Surrogate-model predictions

At the ML-estimated r2SCAN+rVV10 level, Sr2Ru3O10(100) grown on Cu(100) shows a separation work of 1.8 J/m². According to ML-estimated r2SCAN+rVV10, Hf(10-10) grown on Cs(100) has a separation work of 0.84 J/m². According to ML-estimated r2SCAN+rVV10, CuS(0001) grown on LaSeF(0001) (remark: this method failed a lab check: work of separation) has a separation work of 0.88 J/m². At the ML-estimated r2SCAN+rVV10 level, Y2C(0001) grown on KHgF3(100) (remark: this method failed a lab check: work of separation) shows a separation work of 5.91 J/m².